Rough figures, taken from calculations and perturbed at random

Formula & Symmetry & System & Method & Remark & Result \\
\hline
4H-SiC & - & diffusion of the Bi$_{\mathrm{Si}}$-Va$_{\mathrm{Si}}$ complex, charge state +1, unpaired electrons: 2 & approximate hybrid DFT (HSE06) & - & E$_m$ in the (0 0 1) plane 6.8 eV \\
rock-salt MgO & - & substitutional Na on the Mg site paired with substitutional Sc on the Mg site & approximate hybrid DFT (HSE06) & at or just beyond a band edge in HSE06 & (0/1−) defect level above the top of the valence band 6.44 eV \\
zinc-blende GaAs & - & As antisite on the Ga site paired with substitutional Te on the As site & approximate hybrid DFT (HSE06) & - & binding energy of the complex (neutral defects, energy released on pairing) 0.21 eV \\
rutile SnO$_2$ & P4$_2$/mnm, No. 136 & substitutional In on the Sn site paired with substitutional In on the Sn site & approximate hybrid DFT (HSE06) & - & (1−/2−) defect level above the top of the valence band 0.89 eV \\
α-Al$_2$O$_3$ & - & substitutional C on the O site paired with substitutional Ti on the Al site & approximate hybrid DFT (HSE06) & - & binding energy of the complex ((C$_{\mathrm{O}}$–Ti$_{\mathrm{Al}}$)′ formed from C$_{\mathrm{O}}$′ + Ti$_{\mathrm{Al}}^{×}$, energy released on pairing) 1.69 eV \\
fluorite-type CaF$_2$ & - & Ta$_{\mathrm{i}}$ migration, charge state +2, unpaired electrons: 1 & approximate DFT (r2SCAN) & - & ΔE$_m$ for 3D migration 3.19 eV \\
monoclinic HfO$_2$ & P2$_1$/c, No. 14 & substitutional Y on the Hf site paired with a H interstitial & approximate hybrid DFT (HSE06) & - & binding energy of the complex (neutral defects, energy released on pairing) 4.92 eV \\
Cu2O & Pn-3m & Cl on O's site next to a vacancy of Cu & approximate hybrid DFT (HSE06) & - & binding energy of the complex ((Cl$_{\mathrm{O}}$–Va$_{\mathrm{Cu}}$)′ formed from Cl$_{\mathrm{O}}^{×}$ + Va$_{\mathrm{Cu}}$′, energy released on pairing) 1.28 eV \\
wurtzite GaN & P6$_3$mc, No. 186 & substitutional Mg on the Ga site paired with a vacant Ga site & approximate hybrid DFT (HSE06) & Mg_Ga–v_Ga can rearrange into a lower defect & binding energy of the complex ((Mg$_{\mathrm{Ga}}$–Va$_{\mathrm{Ga}}$)′′ formed from Mg$_{\mathrm{Ga}}$′ + Va$_{\mathrm{Ga}}$′, energy released on pairing) -0.05 eV \\
hexagonal La$_2$O$_3$ & - & interstitial vanadium diffusion, charge state +5 & approximate DFT (r2SCAN) & The lowest form's or the saddle's largest moves, in the smaller cell and then in HSE06, add up to over 0.8 Å, so HSE06's value is less sure & E$_m$ in the (0 0 1) plane 1.39 eV \\
cubic Y$_2$O$_3$ & - & substitutional F on the O site paired with a vacant O site & approximate hybrid DFT (HSE06) & - & binding energy of the complex (E$_F$ at the CBM, energy released on pairing) -0.1 eV \\
low quartz (SiO$_2$) & - & substitutional Sn on the Si site paired with a vacant O site & approximate hybrid DFT (HSE06) & - & (0/1−) defect level above the top of the valence band 6.73 eV \\
diamond-cubic Ge & Fd$\bar{3}$m, No. 227 & N substitutional paired with a S substitutional & approximate hybrid DFT (HSE06) & - & binding energy of the complex (E$_F$ at midgap, energy released on pairing) 2.15 eV \\
zinc-blende GaP & F-43m & O on P's site next to S on P's site & approximate hybrid DFT (HSE06) & - & binding energy of the complex ((O$_{\mathrm{P}}$–S$_{\mathrm{P}}$)$^{••}$ formed from O$_{\mathrm{P}}^{•}$ + S$_{\mathrm{P}}^{•}$, energy released on pairing) -0.21 eV \\
molybdenite (MoS$_2$) & P6$_3$/mmc, No. 194 & substitutional N on the S site paired with a vacant S site & approximate hybrid DFT (HSE06) & - & binding energy of the complex (E$_F$ at midgap, energy released on pairing) 0.52 eV \\
monoclinic ZrO$_2$ & - & Cr$_{\mathrm{i}}$ migration, charge state +3, unpaired electrons: 3 & approximate hybrid DFT (HSE06) & - & migration energy along [1 0 1] 2.28 eV \\
ZB InP & - & substitutional S on the P site paired with a vacant P site & approximate hybrid DFT (HSE06) & at or just beyond a band edge in HSE06 & (4+/2+) defect level above the top of the valence band 0.16 eV \\
wurtzite ZnO & P6$_3$mc, No. 186 & substitutional F on the O site paired with substitutional Ga on the Zn site & approximate hybrid DFT (HSE06) & - & binding energy of the complex (neutral defects, energy released on pairing) -1.25 eV \\
wurtzite AlN & P6$_3$mc, No. 186 & H interstitial paired with a H interstitial & approximate hybrid DFT (HSE06) & - & (0/2−) defect level above the top of the valence band 3.98 eV \\
β-Si$_3$N$_4$ & - & O interstitial paired with an O interstitial & approximate hybrid DFT (HSE06) & O_i–O_i can rearrange into a lower defect & (1−/2−) defect level above the top of the valence band 2.52 eV \\
InGaZnO$_4$ & P2/m, No. 10 & substitutional N on the O site paired with a vacant In site, ordered alloy phase & approximate hybrid DFT (HSE06) & the host may rearrange around v_In(0) & binding energy of the complex (neutral defects, energy released on pairing) 3.41 eV \\
anatase TiO$_2$ & - & Br$_{\mathrm{i}}$ migration, charge state -1 & approximate DFT (r2SCAN) & - & E$_m$ in the (0 0 1) plane 1.05 eV \\
rutile GeO$_2$ & - & substitutional Al on the Ge site paired with substitutional Ga on the Ge site & approximate hybrid DFT (HSE06) & - & (1−/2−) defect level above the top of the valence band 0.84 eV \\
zinc-blende SiGe & - & substitutional Ga on the Si site paired with substitutional P on the Si site, ordered alloy phase & approximate hybrid DFT (HSE06) & Ga_Si–P_Si(0) can rearrange into a lower defect; P_Si(+1) can rearrange into a lower defect & binding energy of the complex (E$_F$ at the CBM, energy released on pairing) 0.3 eV \\
cubic In$_2$O$_3$ & - & substitutional Ga on the In site paired with substitutional Ti on the In site & approximate hybrid DFT (HSE06) & - & binding energy of the complex (Fermi level at the host's own trapped hole's level, energy released on pairing) 0.09 eV \\
tungstenite (WS$_2$) & P6$_3$/mmc, No. 194 & substitutional N on the S site paired with substitutional Nb on the W site & approximate hybrid DFT (HSE06) & - & binding energy of the complex ((N$_{\mathrm{S}}$–Nb$_{\mathrm{W}}$)′′ formed from N$_{\mathrm{S}}$′ + Nb$_{\mathrm{W}}$′, energy released on pairing) -0.35 eV \\
monoclinic Ga$_2$O$_3$ & - & substitutional C on the O site paired with substitutional Li on the Ga site & approximate hybrid DFT (HSE06) & - & binding energy of the complex ((C$_{\mathrm{O}}$–Li$_{\mathrm{Ga}}$)$^{••}$ formed from C$_{\mathrm{O}}^{••••}$ + Li$_{\mathrm{Ga}}$′′, energy released on pairing) 4.16 eV \\
Si-I & - & Al substitutional paired with a N substitutional & approximate hybrid DFT (HSE06) & - & binding energy of the complex (E$_F$ at the CBM, energy released on pairing) 0.75 eV \\
rhombohedral perovskite LaAlO$_3$ & - & substitutional Hf on the Al site paired with substitutional N on the O site & approximate hybrid DFT (HSE06) & - & (2+/0) defect level above the top of the valence band 1.24 eV \\
sinoite (Si$_2$N$_2$O) & - & substitutional C on the N site paired with a vacant O site & approximate hybrid DFT (HSE06) & - & binding energy of the complex (E$_F$ at midgap, energy released on pairing) 0.23 eV \\
h-BN & - & substitutional C on the N site paired with a vacant B site & approximate hybrid DFT (HSE06) & C_N–v_B can rearrange into a lower defect; v_B can rearrange into a lower defect & binding energy of the complex (E$_F$ at midgap, energy released on pairing) 0.59 eV \\